Values estimated by a neural network for known or invented materials:

When RhO₂/ZnSe(001) is calculated with ML-r2SCAN, the interface energy is -0.43 J m-2.